Surrogate-model predictions

| Compound | Symmetry | System | Method | Remark | Result |
|---|---|---|---|---|---|
| beta-Si3N4 | P63/m | substitutional Al on the Si sublattice next to a Na_i interstitial | estimated HSE06 | - | binding energy (positive if they attract) (between neutral defects) 5.38 eV |
| wurtzite GaN | P63mc | substitutional rhenium on the gallium sublattice beside oxygen at a nitrogen site | surrogate HSE06 | shallow levels aren't counted | thermodynamic +1/0 level above the valence band 2.32 eV |
| ZnTe | F-43m | vacancy-mediated O_Te (V_Te partner) in charge state +2, zinc-blende | ML-estimated r2SCAN | - | migration barrier 1.52 eV |
| α-Al2O3 | - | interstitial C paired with Fe at a site normally held by Al at nearest-neighbour distance | ML-predicted HSE06 | shallow levels aren't counted | transition level above valence band (+4/+3) 1.44 eV |
| diamond cubic Si | Fd-3m | complex of one Be atom in place of a host Si atom and the B_Si substitutional defect at nearest-neighbour separation | surrogate HSE06 | - | binding energy of the neutral pair -0.11 eV |
| zinc-blende GaAs | - | Sn_int^+4 | estimated r2SCAN | - | long-range migration barrier 1.78 eV |
| YF3 | Pnma | diffusing Fe interstitials in charge state +2, orthorhombic | surrogate r2SCAN | - | migration energy 1.53 eV |
| rutile TiO2 | - | 1NN complex of Li occupying one Ti site with a single Cl atom replacing O | ML-HSE06 | - | binding energy when E_F lies at mid-gap 0.58 eV |